Machine-learning estimates for possibly hypothetical materials (not first-principles results):

Formula; Symmetry; System; Method; Remark; Result
triclinic Na3BP2O8(101) surface; #2; -; ML-r2SCAN; -; ionization potential 6.09 eV
trigonal HfTi2Al18B15N3; #156; -; ML-r2SCAN; -; resistivity at 300 K 21.3 μΩ cm
orthorhombic Mg3GeO; #74; H_i, in the growth that favours it most; ML-r2SCAN with HSE06 band edges; further charges may be stable; formation energy with Fermi level in mid gap 1.51 eV
monoclinic PdC6N2H18Cl2(10-1) surface; #12; from the bulk band edges; ML-r2SCAN+rVV10; -; ionization potential 5.51 eV
monoclinic BaCaInGeN; #11; at 300 K; ML-r2SCAN+rVV10; -; isotopically pure lattice thermal conductivity 2.60 W/(m K)
monoclinic C13H14BrNO(10-2) surface; #4; -; ML-r2SCAN+rVV10; -; ionization potential 5.39 eV
monoclinic Ti2Se3(10-1) surface; #12; -; ML-r2SCAN; -; adsorption energy of H by r2SCAN 0.55 eV
GaAs0.4375Sb0.5625/GaAs0.3125Sb0.6875 on InAs0.0625P0.9375(110); -; -; ML-HSE06 + spin-orbit coupling; this method failed a lab check; hole barrier from the first layer into the second -0.14 eV
a-Ti0.6Be0.4O1.6/gallium nitride; -; -; ML-r2SCAN with hybrid band edges; "a learned potential made the glass; this method failed a lab check"; electron barrier 0.82 eV
LuNbO3; P21; (10-2) surface, from the bulk band edges; ML-r2SCAN; -; ionization potential 3.79 eV
rhombohedral Ba3Zn2S8; #166; -; ML-r2SCAN+U; -; mean electron effective mass 0.56 electron masses
tetragonal Si39C41; #81; -; ML-r2SCAN; -; formation energy -0.23 eV per atom
orthorhombic Ba3Ga2Ge3; #63; -; ML-r2SCAN; -; formation energy -0.59 eV per atom
triclinic HgYAgS3; #2; -; ML-r2SCAN+rVV10; -; bulk modulus 46.7 GPa
monoclinic Tl3BiS3; #11; -; ML-HSE06; -; estimated band gap 1.08 eV
iridium (100)–monolayer MoSi2N4 interface; -; -; ML-r2SCAN+rVV10 with HSE06 band edges; this method failed a lab check; electron barrier 1.28 eV
hexagonal NaAl5Ge; #180; -; ML-r2SCAN, quasi-harmonic to first order; -; mean linear thermal expansion at 300 K by r2SCAN 20.0 10⁻⁶/K
triclinic Li2Zn3Ga2S2Cl6; #2; -; ML-HSEsol; -; static dielectric constant 8.3
trigonal FrLa(SeO4)2; #147; -; ML-r2SCAN; -; electronic permittivity 2.63
melt-quenched amorphous SiLaOxNy (Si:La = 83:17, O:N = 52:48); -; -; ML-r2SCAN with HSE06's shift; "a learned potential made the glass; this method failed a lab check"; estimated Tauc gap 4.85 eV
tetragonal Y4BiSe4(310) surface; #87; -; ML-r2SCAN; -; work function 3.10 eV
monoclinic Ti4GaSiB4; #3; paired Si-on-Ti and Ti-on-Si antisites, charge: 0; ML-r2SCAN; -; energy to exchange two nearby atoms 3.67 eV
orthorhombic Ca6Tl5Ga; #65; -; ML-r2SCAN; -; plasma frequency 5.71 eV
Ac2FeAlO6; R32; Al on Fe's site; ML-DD-RSH-CAM; further charges may be stable; transition level above valence band (0/-1) 4.27 eV
triclinic Na3VO2(HIO6)·5H2O; #2; -; ML-HSE06; -; estimated band gap 4.62 eV
cadmium sulfide (100) [Fm-3m]/lanthanum nitride (100) heterointerface; -; -; ML-r2SCAN+rVV10 with HSE06 band edges; -; valence offset (film less substrate) -0.67 eV
orthorhombic BaCaYNb4Si4(201) surface; #65; -; ML-r2SCAN; -; work function 3.30 eV
cubic Sr2Si; #225; -; ML-r2SCAN; -; electronic permittivity by r2SCAN 9.9
rhombohedral Li2PtCl6; #148; -; ML-r2SCAN+rVV10; -; mean electron effective mass 3.4 electron masses
CaAs2O6; P-31m; (11-22) surface; ML-r2SCAN; -; ionization potential 7.27 eV
hexagonal Ho5Tl3(0001) surface; #193; -; ML-r2SCAN; -; work function 3.07 eV
vanadium digermanide/indium phosphide (110) metal-semiconductor junction; -; -; ML-r2SCAN with HSE06 band edges; this method failed a lab check; electron barrier 0.29 eV